Estimates from a network trained on simulations for materials that may not exist:

ML-DD-r²SCANH with spin-orbit coupling run on BaSmTiCu3AgO8 [P21, no. 4] (remark: 4f levels left out) finished: predicted electronic band gap = 2.21 eV
ML-HSE06 hybrid DFT run on CsTl2Cd2Cl7 [I4/mmm, no. 139] finished: predicted electronic band gap = 4.05 eV
ML-HSE06 hybrid DFT run on PbLaI4 [C2/c, no. 15] finished: predicted electronic band gap = 0.06 eV
ML-G0W0 with spin-orbit coupling run on AuScSnS3 [Cmcm, no. 63] finished: predicted electronic band gap = 1.20 eV
ML-HSE06 hybrid DFT run on Ti2SeS3 [Cm, no. 8] finished: predicted electronic band gap = 0.42 eV
ML-HSE06 hybrid DFT run on K8ThMo6O24 [P-1] finished: predicted electronic band gap = 5.42 eV
ML-HSE06 hybrid DFT run on RbMgBO3 [P21/c, no. 14] finished: predicted electronic band gap = 5.73 eV
ML-HSE06 hybrid DFT run on KPd7CdO2(SO3)2Cl9 [C2/m, no. 12] finished: predicted electronic band gap = 2.32 eV
ML-HSE06 hybrid DFT run on InGa2AlS4 [P3m1, no. 156] finished: predicted electronic band gap = 2.11 eV
ML-HSE06 hybrid DFT run on Sc6S5 [C2/m, no. 12] finished: predicted electronic band gap = 0.00 eV
ML-G0W0 with spin-orbit coupling run on Al3AsSe3 [Pm, no. 6] finished: predicted electronic band gap = 2.65 eV
ML-evGW0 run on GaSi2As2IrO10 [Ama2, no. 40] finished: predicted electronic band gap = 5.15 eV
ML-HSE06 hybrid DFT run on Ni8Rh15ZrO32 [P1, no. 1] finished: predicted electronic band gap = 1.66 eV
ML-HSE06 hybrid DFT run on Rb2Na(SiO3)2 [R-3m, no. 166] finished: predicted electronic band gap = 0.00 eV
ML-HSE06+D3 run on YInTe3 [Cmc21, no. 36] finished: predicted electronic band gap = 1.29 eV
ML-DD-r²SCANH with spin-orbit coupling run on Rb2HgSe2 [I4/mmm, no. 139] finished: predicted electronic band gap = 3.68 eV
ML-G0W0 with spin-orbit coupling run on HfScInAs2O10 [Pbcm, no. 57] finished: predicted electronic band gap = 5.25 eV
ML-HSE06 hybrid DFT run on Mg5Al6O14 [Cmmm, no. 65] finished: predicted electronic band gap = 6.62 eV
ML-HSE06 hybrid DFT run on La2Pd4Ge3P [P-4m2, no. 115] finished: predicted electronic band gap = 0.00 eV
ML-HSE06 hybrid DFT run on PuVO3 [P21/c, no. 14] finished: predicted electronic band gap = 2.05 eV
ML-HSE06 hybrid DFT run on Cd2(CN2)S [P-4m2, no. 115] finished: predicted electronic band gap = 2.54 eV
ML-HSE06 with spin-orbit coupling run on magnesium ultraphosphate [P2/c, no. 13] finished: predicted electronic band gap = 7.48 eV
ML-HSE06 hybrid DFT run on Th3MoS8 [Immm, no. 71] finished: predicted electronic band gap = 0.86 eV
ML-HSE06 hybrid DFT run on Nb2Te3O14 [P21/c, no. 14] finished: predicted electronic band gap = 3.44 eV
ML-HSE06 hybrid DFT run on Ra4ZrTi2SnO12 [R-3m, no. 166] finished: predicted electronic band gap = 4.22 eV
ML-HSE06 hybrid DFT run on NdTe3As5Se4 [Cm] (remark: 4f levels left out) finished: predicted electronic band gap = 0.73 eV
ML-HSE06 hybrid DFT run on MgPd4S8 [R-3m, no. 166] finished: predicted electronic band gap = 0.00 eV
ML-DD-r²SCANH with spin-orbit coupling run on Li2MnSnS4 [Pc, no. 7] finished: predicted electronic band gap = 3.79 eV
ML-DD-r²SCANH with spin-orbit coupling run on CsNbSc2O6 [Pmn21, no. 31] finished: predicted electronic band gap = 6.13 eV
ML-HSE06 hybrid DFT run on Mg6Ga21Si3C3N25 [R3m, no. 160] finished: predicted electronic band gap = 2.85 eV
ML-HSE06 hybrid DFT run on Ca16RuSi15N32 [P1, no. 1] finished: predicted electronic band gap = 2.42 eV
ML-HSE06 hybrid DFT run on Tl3ScPu2S6 [P-1] finished: predicted electronic band gap = 2.01 eV